{"compound": "AcY2SbO7", "space_group": "No. 63", "method": "ML-r²SCAN", "average electron effective mass [m₀]": 0.53}
{"compound": "PdP4S3I", "space_group": "No. 4", "method": "ML-r2SCAN+rVV10", "average electron effective mass [m₀]": 2.40}
{"compound": "SiC2", "space_group": "No. 92", "method": "ML-r²SCAN", "average electron effective mass [m₀]": 0.79}
{"compound": "Cs2PdCl2F2", "space_group": "No. 65", "method": "ML-r2SCAN+U", "average electron effective mass [m₀]": 1.94}
{"compound": "Sr4P2O", "space_group": "No. 107", "method": "ML-r2SCAN+rVV10", "average electron effective mass [m₀]": 0.34}
{"compound": "Li2HfGeO5", "space_group": "No. 2", "method": "ML-r2SCAN+rVV10", "average electron effective mass [m₀]": 0.56}
{"compound": "KNiF3·2H2O", "space_group": "No. 2", "method": "ML-r2SCAN+U", "average electron effective mass [m₀]": 13.5}
{"compound": "Zn2TiSnN4", "space_group": "No. 31", "method": "ML-r²SCAN", "average electron effective mass [m₀]": 0.41}
{"compound": "MgBe4C2HF", "space_group": "P63mc", "method": "ML-r²SCAN", "average electron effective mass [m₀]": 0.48}
{"compound": "Rb2NpZrO6", "space_group": "No. 225", "method": "ML-r²SCAN", "average electron effective mass [m₀]": 3.9}
{"compound": "KH2F3", "space_group": "C2/c", "method": "ML-r²SCAN", "average electron effective mass [m₀]": 0.58}
{"compound": "LiSrY3TiO8", "space_group": "No. 38", "method": "ML-r2SCAN+U", "average electron effective mass [m₀]": 1.71}
{"compound": "BiFeIn2O6", "space_group": "No. 146", "method": "ML-r2SCAN+U", "average electron effective mass [m₀]": 12.3}
{"compound": "K2NbCl4F2", "space_group": "C2/m", "method": "ML-r2SCAN+rVV10", "average electron effective mass [m₀]": 16.2}
{"compound": "Lu2SiO4F2", "space_group": "No. 62", "method": "ML-r²SCAN", "average electron effective mass [m₀]": 0.49}
{"compound": "Ni5Rh2O8", "space_group": "No. 71", "method": "ML-r2SCAN+U", "average electron effective mass [m₀]": 1.04}
{"compound": "BiFeSO6", "space_group": "No. 163", "method": "ML-r2SCAN+U", "average electron effective mass [m₀]": 7.4}
{"compound": "CuHgF7", "space_group": "No. 4", "method": "ML-r²SCAN", "average electron effective mass [m₀]": 2.63}
{"compound": "SrEuH2Br2", "space_group": "No. 1", "method": "ML-r²SCAN", "average electron effective mass [m₀]": 0.70}
{"compound": "PdC4N2H6Br2", "space_group": "P21/c", "method": "ML-r2SCAN+rVV10", "average electron effective mass [m₀]": 6.2}
{"compound": "Ta4Cr3FeO16", "space_group": "No. 33", "method": "ML-r2SCAN+U", "average electron effective mass [m₀]": 11.7}
{"compound": "Ba2HfPuSe6", "space_group": "No. 225", "method": "ML-r2SCAN+rVV10", "average electron effective mass [m₀]": 3.6}
{"compound": "InSbO4", "space_group": "No. 14", "method": "ML-r²SCAN", "average electron effective mass [m₀]": 0.235}
{"compound": "Cu3AuAl4Te8", "space_group": "No. 1", "method": "ML-r2SCAN+rVV10", "average electron effective mass [m₀]": 0.188}
{"compound": "RbVCl6", "space_group": "No. 15", "method": "ML-r2SCAN+rVV10", "average electron effective mass [m₀]": 2.63}
{"compound": "Bi2H27C12NO3", "space_group": "No. 2", "method": "ML-r2SCAN+rVV10", "average electron effective mass [m₀]": 3.0}
{"compound": "In2MgZrO6", "space_group": "R-3", "method": "ML-r²SCAN", "average electron effective mass [m₀]": 0.37}
{"compound": "MoPo2", "space_group": "P63/mmc", "method": "ML-r2SCAN+rVV10", "average electron effective mass [m₀]": 0.55}
{"compound": "Ti2Cr6Fe3S12O4", "space_group": "No. 8", "method": "ML-r2SCAN+U", "average electron effective mass [m₀]": 5.2}
{"compound": "B3H5N", "space_group": "No. 44", "method": "ML-r2SCAN+rVV10", "average electron effective mass [m₀]": 1.73}
{"compound": "SnSb2Te4", "space_group": "No. 63", "method": "ML-r2SCAN+rVV10", "average electron effective mass [m₀]": 0.173}
{"compound": "C6F9CdCl2P3S", "space_group": "No. 2", "method": "ML-r2SCAN+rVV10", "average electron effective mass [m₀]": 4.5}